Machine-learning estimates, not calculations

compound & system & theory & remark & transition level above valence band (+1/0) [eV] \\
\hline
monoclinic HfO2 & nearest-neighbor pair of interstitial beryllium and a V_Hf vacancy & ML-HSE06 & shallow levels aren't counted & 1.32 \\